Estimates for ideal, clean interfaces

## Pbcn W2C(101) on Fm-3m AcH2(111)
surrogate r²SCAN+rVV10 results
work of interfacial separation: 2.58 J/m²

## LiPd(10-11) [P-6m2] on a ZrTe$_{5}$(010) [Cmcm] substrate
surrogate r²SCAN+rVV10 results
work of interfacial separation: 1.42 J/m²

## film of Ni(001) on Mo$_{2}$N(100)
surrogate r²SCAN+rVV10 results
remark: this method has passed no lab check, and failed one on pairs that react
work of separation (WoS): 3.86 J/m²

## ScRh$_{3}$(110) [Pm-3m] on a Sr$_{2}$B$_{2}$O$_{5}$(001) [P2$_{1}$/c] substrate
surrogate r²SCAN+rVV10 results
remark: this method failed a lab check: work of separation
work of interfacial separation: 1.64 J/m²

## Fm-3m Cu(111) on P4/mmm PdHg(111)
surrogate r²SCAN+rVV10 results
work of interfacial separation: 2.61 J/m²

## TaS$_{3}$(10-1) [P2$_{1}$/m] on a Sn(101) [I4$_{1}$/amd] substrate
surrogate r²SCAN+rVV10 results
work of interfacial separation: 0.4 J/m²

## Ti$_{3}$AlN(100) [Pm-3m] on a CuS$_{2}$(100) [Pa-3] substrate
surrogate r²SCAN+rVV10 results
work of interfacial separation: 4.03 J/m²

## YSi$_{2}$(10-11) [P6/mmm] on a Ni$_{3}$N(0001) [P6$_{3}$22] substrate
surrogate r²SCAN+rVV10 results
work of interfacial separation: 3.54 J/m²